A fitted model's guesses for possibly hypothetical materials (not simulated directly)

compound  space group  case  theory  remark  transition level ε(-1/0) measured from the VBM [eV]
Sr2O(CN2)  R-3m  Cl on O's site  ML-DD-RSH-CAM  further charges may be stable  6.02